Estimates, from a fitted model

compound | ML-estimated elastic constant C11 [GPa]
GaTi: 206
RbLu$_4$Cd$_2$GaSe$_{10}$: 72
Pr$_2$La(VO$_4$)$_3$: 181
Fe$_{0.16}$Ni$_{0.84}$: 249
HoAlNi$_2$B$_2$: 286
Fe$_{0.52}$Sb$_{1.48}$O$_4$ (P4$_2$/mnm): 256
BaO$_{10}$W$_3$: 139
Mo$_2$AgBiO$_8$: 141
In$_5$Ga$_2$As$_5$Se$_{11}$: 62
WGe: 371
TiW2O8: 151
GdNi4Ge: 203
BaSb$_2$S$_6$: 53
Cs2AgLaI6: 27.2
CeCoGe5: 174
Ce$_{0.92}$Sm$_{0.08}$B$_{6.2}$: 464
SrBr0.9Cl0.1F: 88
CaCo4Ga: 153
K$_3$GaBr$_6$: 24.1
CsCaI$_3$: 26.6
N$_{1.8}$F$_{0.2}$ (P6$_3$/mmc): 12.0
NbSi: 361
SrPt: 93
K$_2$InSn$_2$As$_3$: 55
Eu$_{0.15}$Sr$_{0.85}$: 17.7
Na$_2$ZrO$_3$: 195
BaCd3F8: 132
Ti$_{0.45}$V$_{0.55}$: 158
Ag$_{15}$P$_4$H$_3$Se$_{16}$ (I$\bar{4}$3d): 49.6
MnN$_2$: 178
CaGa$_3$: 94
Li$_2$YbAs$_3$O$_{10}$: 133